Predictions of a model fitted to DFT (not first-principles results)

formula, case, theory, enthalpy of dissolution of the solute from its elemental form [eV]
Pd, isolated Zr solute atom, ML-r2SCAN, -3.67